Surrogate-model predictions for materials that may not exist:

orthorhombic NbVO5 (space group Pnma); ML-HSE; predicted E_gap 3.30 eV
Ca(111) on BeAl2O4(100) (olivine structure); ML-r2SCAN+rVV10 with HSE06 band edges; n-SBH 3.52 eV
In0.125Al0.875As0.75P0.25/Al0.3125In0.6875As heterojunction (substrate: InP(001)); ML-HSE06 + spin-orbit coupling (remark: this method failed a lab check); conduction band offset Ec(In0.6875Al0.3125As) − Ec(In0.125Al0.875As0.75P0.25) -0.33 eV
ErPt3 on 6H-SiC(0001); ML-r²SCAN; specific interfacial energy 1.13 J m-2